Estimates only: a machine-learned model predicted what each named method would give, and no value below is a calculation or measurement. Some random noise has been added.

Within the surrogate r2SCAN+rVV10 approximation, the film-substrate work of separation (including relaxation, with the impurity remaining on the surface where it is more stable) for Rh(001) bonded to zircon-type ScPO4(100) with F at 4.4 atoms per nm² in between (remark: this method failed a lab check: a work of adhesion's change between two substrates) takes the value 1.4 J/m2.
The short answer is that the surrogate r2SCAN+rVV10 relaxed film-substrate work of separation for a layer of Sb(0001) on a substrate of W2C(111) (ζ-Fe2N structure) with 6.8 atoms of B per square nanometre sandwiched between them (remark: this method has passed no lab check, and failed one on pairs that react) is about 0.77 J/m2.
When CuPd(110) bonded to VN(001) (rock salt structure) with an amount of B equivalent to 0.83 ML in between (remark: not checked against measurements) is treated with surrogate r2SCAN, the relaxed adhesion energy (work per area to split the interface, minimized over which surface keeps the impurity) is 1.6 J/m².
Modelling Al3Sc(111) on VSi-ended A15-type V3Si(001) with a sheet density of 1.1e15 F atoms per cm² trapped beneath the film (remark: this method has passed no lab check, and failed one on pairs that react) with surrogate r2SCAN+rVV10, one finds that the interfacial work of separation (both surfaces relaxed, impurity retained by the one that binds it more strongly) is 1.0 J/m2.
For a system consisting of Sn(100) on α-MoB-type MoB(110) with O at a dose of 1.1e15 cm^-2 between them (remark: not checked against measurements), the surrogate r2SCAN interfacial work of separation (both surfaces relaxed, impurity retained by the one that binds it more strongly) is about 0.4 J/m2.
For the Ru(0001)/BaO-ended BaZrO3(001) (cubic perovskite structure) junction incorporating 9.5 atoms of C per square nanometre (remark: this method failed a lab check: a work of adhesion's change between two substrates), surrogate r2SCAN+rVV10 gives the relaxed film-substrate work of separation as 1.3 J/m2.
When NiAl(110)/Ta-ended CuAl2-type Ta2B(001) with O at 13.5 atoms per nm² between film and substrate (remark: this method has passed no lab check, and failed one on pairs that react) is treated with surrogate r2SCAN+rVV10, the interfacial work of separation is 1.3 J/m².
For the work of separation for the CuAu(101)/Hf-ended aluminium diboride-type HfB2(0001) junction incorporating O impurities at 1.0e15 cm⁻² (remark: this method has passed no lab check, and failed one on pairs that react), the surrogate r2SCAN+rVV10 value is about 0.6 J/m2.
Surrogate r2SCAN+rVV10 predicts the work of adhesion (energy per area to part the interface into relaxed surfaces, leaving the impurity where the energy is lower) for Co(0001) deposited over 1.0e15 Zr atoms per square centimetre on Ta2O5(100) (B-type pentoxide structure) (remark: this method failed a lab check: a work of adhesion's change between two substrates) to be 2.49 J/m².
Within the surrogate r2SCAN+rVV10 approximation, the film-substrate work of separation (including relaxation, with the impurity remaining on the surface where it is more stable) for Cu(111) deposited over 0.73 ML of H on rutile-type SnO2(101) (remark: this method failed a lab check: a work of adhesion's change between two substrates) takes the value 1.4 J/m2.
Applied to a layer of Sn(100) on a substrate of lithiophosphate-type Li3PO4(110) with Cl at 12.2 atoms per nm² sandwiched between them (remark: this method failed a lab check: a work of adhesion's change between two substrates), surrogate r2SCAN+rVV10 gives the relaxed separation work (lower of the values for leaving the impurity on the film or on the substrate) as about 0.3 J/m².
Going by surrogate r2SCAN+rVV10, the separation energy per unit area (after relaxation, impurity kept on the side that minimizes the energy) for the In(101)-on-Mo-ended SrMoO3(001) (cubic perovskite structure) interface carrying 11.5 atoms/nm² of C (remark: this method has passed no lab check, and failed one on pairs that react) should be 0.79 J/m².
We consider Co(0001) bonded to WO3(001) (monoclinic tungsten trioxide structure) with B at an areal density of 6.5 nm^-2 in between (remark: this method failed a lab check: a work of adhesion's change between two substrates), for which the surrogate r2SCAN+rVV10 separation energy per unit area (after relaxation, impurity kept on the side that minimizes the energy) is 1.3 J/m2.
In this work, the relaxed adhesion energy (work per area to split the interface, minimized over which surface keeps the impurity) for Nb(110) bonded to Ru-ended caesium chloride-type RuSi(111) with 1.0e15 F atoms per square centimetre in between (remark: this method has passed no lab check, and failed one on pairs that react) at the surrogate r2SCAN+rVV10 level is 0.76 J/m².
The interfacial work of separation that surrogate r2SCAN+rVV10 assigns to the Cd(0001)/scheelite-type BaWO4(001) interface with O at a dose of 2.4e14 cm^-2 (remark: this method failed a lab check: a work of adhesion's change between two substrates) is about 0.52 J/m².
For the Ir(001)-on-bismite-type Bi2O3(010) interface carrying 9.9e14 atoms/cm² of Cl (remark: this method failed a lab check: a work of adhesion's change between two substrates), the interfacial work of separation (both surfaces relaxed, impurity retained by the one that binds it more strongly) expected from surrogate r2SCAN+rVV10 is 0.4 J/m2.
Our surrogate r2SCAN estimate of the work of separation (relaxed, with the impurity staying on whichever surface gives the lower energy) for the Li(110)-on-TaN-ended Ta2N(-12-11) (ε-Fe2N structure) interface carrying an amount of N equivalent to 0.50 ML (remark: not checked against measurements) is 1.8 J/m².
